Estimated by a model fitted to DFT

Crystal  Method  Remark  Work of separation W_sep [J m⁻²]
Pnma CoB(001) grown on P-31m Ta2N(0001)  surrogate r2SCAN+rVV10  -  6.89
R-3m GaGeTe(0001) grown on P-3m1 Pr2O2S(0001)  surrogate r2SCAN+rVV10  -  0.42
Pm-3m HoTl(111) grown on P63/mmc Hf(0001)  surrogate r2SCAN+rVV10  -  2.71
Fm-3m DyH2(111) on R-3m RbLuS2(10-14)  surrogate r2SCAN+rVV10  this method failed a lab check: work of separation  0.67
P63/mmc Tm(0001) grown on P6322 Ni3N(10-11)  surrogate r2SCAN+rVV10  -  4.45